Estimates, from a fitted model

For each compound: ML-estimated coefficient of thermal conductivity [W/(m K)]; ML-estimated Young's modulus [gigapascals]
AgInGa4Te8 = 1.12, 45.1
Zr2Co2O7 = 5.2, 270
Cd0.0168Zn0.8232Be0.04Mg0.12Se = 3.43, 71
monoclinic KEr(WO4)2 (C2/c, No. 15) = 2.93, 101
Tl2Ca2GeCl8 = 0.472, 24.8
B(AuTe)3 = 0.89, 32.8
Sc0.54Yb1.46Si2O7 = 3.88, 195
CsScO2 = 2.36, 90
SrTeRuO5 = 1.99, 82
Rb3Nb3S11 = 1.10, 27.1
SmGeHO4 = 2.93, 126
Be0.02Zn0.98Se = 9.4, 77
Ba0.9Mg0.1AgP = 2.05, 86
Rh2PrP2 = 14.3, 201
rhombohedral BaAl2SiS6 (R3, No. 146) = 1.10, 58
SeCoSb = 6.3, 181
Nd6Ge6SeO23 = 2.58, 135
V2Ga2PdSe9 = 1.68, 38.3
Mn3Sn2S6 = 1.69, 62
Zr6In2Hg9S24 = 0.70, 54
CsMgAs2F13 = 1.51, 25.4
InZrS4Ag = 1.29, 58
MgSiPAs = 10.9, 84
cubic NbNiSn (F-43m, No. 216) = 7.2, 172
GdAsSe = 1.85, 108
CaAg0.25Na0.75P = 1.83, 74
Gd3Mg0.45Zn0.05SiS7 = 1.11, 82
KCuBr3O6 = 1.47, 32.8
rubidium orthosilicate (Rb4SiO4) = 0.84, 35.3
LaSb0.8V0.2Se2O = 0.90, 68
InSnTe3 = 0.56, 33.8
Ag2HgGeSe4 = 0.433, 38.6